Predictions of a model fitted to DFT for materials that may not exist (not calculations)

ML-r²SCAN run on TiPtCuC (F-43m) finished: cohesive energy = 5.9 eV/atom
ML-r²SCAN+rVV10 run on Rb5Lu2P3H3Se13 (P212121) finished: Debye temperature = 164 K
ML-r²SCAN run on CdMgVO4F (C2/c) finished: mean longitudinal polar phonon = 50 meV
ML-r²SCAN+rVV10 run on Sr8Ca8Al8SnRh7 (I-4) finished: permittivity at 633 nm (ε1) = -2